Surrogate-model predictions

When C(i)(0) in zinc-blende ZnTe is calculated with ML-estimated r2SCAN, the migration barrier is 0.63 eV.
We ran ML-predicted r2SCAN on Se migration by the vacancy mechanism in Al2O3 [R-3c] (corundum, on O's site, paired with a vacancy of O, charge 0) and found that its rate-limiting migration barrier is 4.78 eV.
When vacancy-mediated hydrogen diffusion in SiC [P63mc] (4H, on Si's site, paired with a vacancy of Si, charge -1) is calculated with ML-estimated HSE06, the migration barrier is 4.9 eV.
When Se in interstitial configuration [0] in zinc-blende GaSb is calculated with ML-HSE06, the activation energy for migration is 0.9 eV.
When the 0 state of interstitially diffusing Sn in GaP [F-43m] (zinc-blende) is calculated with ML-r2SCAN, the long-range migration barrier is 1 eV.
When Se interstitial [0] in zinc-blende CdTe is calculated with estimated r2SCAN, the rate-limiting migration barrier is 0.67 eV.
When migration of interstitial gold in CaF2 [Fm-3m] (fluorite-type, charge -1) is calculated with surrogate r2SCAN, the migration enthalpy is 1.19 eV.
When F_i in TaC [Fm-3m] (rock-salt) is calculated with estimated r2SCAN, the long-range migration barrier is 1.43 eV.